Machine-learning estimates, not calculations

compound & symmetry & system & functional & remark & result \\
\hline
InGaZnO4 & P2/m & complex of iron in place of one zinc atom and phosphorus in place of one indium atom, an ordered alloy & ML-HSE06 & - & stabilization energy of the pair in Fe_Zn(+1) + P_In(+2) → Fe_Zn–P_In(+3) -0.46 eV \\
bixbyite In2O3 & - & Hf_In-Se_O pair & estimated HSE06 & - & binding energy for E_F pinned at the conduction band's bottom -0.17 eV \\
monoclinic HfO2 & - & Sn on Hf's site next to interstitial Mn & ML-HSE06 & - & binding energy (positive if they attract) (Sn_Hf(0) + Mn_i(+2) → Sn_Hf–Mn_i(+2)) 0.27 eV \\
rhombohedral LaAlO3 & - & complex of Ga substituting for Al and a single N atom replacing O at nearest-neighbour separation & surrogate HSE06 & - & pair binding energy at total charge -1 0.11 eV \\
bulk 2H-WSe2 & - & complex of substitutional gallium on the tungsten sublattice and interstitial nitrogen & estimated HSE06 & - & charge-conserving binding energy for Ga_W(-1) + N_i(+2) → Ga_W–N_i(+1) 1.62 eV \\
wurtzite BeO & P6_3mc, No. 186 & defect pair of As substituting for O and an interstitial vanadium atom & ML-HSE06 & shallow levels aren't counted & transition level (4+/3+) above E_v 0.8 eV \\
cubic BN & - & diffusing Be interstitials [0] & estimated r2SCAN & - & energy barrier for diffusion (excluding formation) 1.39 eV \\
hexagonal La2O3 & - & F_O-Mo_La complex & ML-predicted HSE06 & shallow levels aren't counted & transition level above valence band (+1/0) 4.2 eV \\
hafnon, HfSiO4 & - & Se_O-Cu_i pair & surrogate HSE06 & shallow levels aren't counted & +4/+3 ionization level above the VBM 0.45 eV \\
rutile SnO2 & P42/mnm & substitutional Ca on the Sn sublattice next to Si in place of one Sn atom & surrogate HSE06 & shallow levels aren't counted & transition level above valence band (+2/+1) 0.03 eV \\
zinc-blende BAs & - & nearest-neighbour pair of one As atom in place of a host B atom and interstitial K & ML-predicted HSE06 & - & pair binding energy (As_B(0) + K_i(+1) + 2 e⁻ → As_B–K_i(-1)) 0.47 eV \\
α-quartz SiO2 & - & nearest-neighbour pair of Ga substituting for O and one Ga atom in place of a host O atom & ML-estimated HSE06 & shallow levels aren't counted & energy of the +1/0 transition above the valence band top 3.47 eV \\